Surrogate-model predictions for known or invented materials.

V on amorphous SiO2; ML-r2SCAN (remark: a learned potential made the glass); unrelaxed work of separation 2.70 J m⁻²
MoNi gate on a-HfO2; ML-r2SCAN (remark: a learned potential made the glass); unrelaxed work of separation 2.37 J m⁻²
crystalline Ni3W gate on a-Al2O3, with 4.5 interfacial O atoms per nm²; ML-r2SCAN (remark: a learned potential made the glass); unrelaxed work of separation 2.23 J m⁻²
Zr3La gate on a-HfO2, with 4.5 interfacial O atoms per nm²; ML-r2SCAN (remark: a learned potential made the glass); unrelaxed work of separation 3.43 J m⁻²
largely disordered AuRu gate on a-Al2O3; ML-r2SCAN (remark: a learned potential made the glass); unrelaxed work of separation 0.92 J m⁻²
Ga3Ta gate on a-Al2O3; ML-r2SCAN (remark: a learned potential made the glass); unrelaxed work of separation 0.69 J m⁻²
largely disordered W3Ba gate on a-HfO2; ML-r2SCAN (remark: a learned potential made the glass); unrelaxed work of separation 2.84 J m⁻²
crystalline Re3Ti gate on a-Al2O3; ML-r2SCAN (remark: a learned potential made the glass); unrelaxed work of separation 2.87 J m⁻²
PtSn gate on a-HfO2; ML-r2SCAN (remark: a learned potential made the glass); unrelaxed work of separation 0.55 J m⁻²
NbSc gate on a-ZrO2; ML-r2SCAN (remark: a learned potential made the glass); unrelaxed work of separation 4.61 J m⁻²
LaMg gate on a-ZrO2, with 4.5 interfacial O atoms per nm²; ML-r2SCAN (remark: a learned potential made the glass); unrelaxed work of separation 3.85 J m⁻²
NiPt gate on a-SiO2; ML-r2SCAN (remark: a learned potential made the glass); unrelaxed work of separation 0.60 J m⁻²